Values estimated by a neural network for possibly hypothetical materials (not first-principles results)

With ML-DFT-r2SCAN, we obtain for amorphous Lu₀.₂₉Al₀.₂₄Sr₀.₂₄La₀.₂₃O₁.₃₈ (remark: a learned potential made the glass) a zero-frequency dielectric constant of 15.4.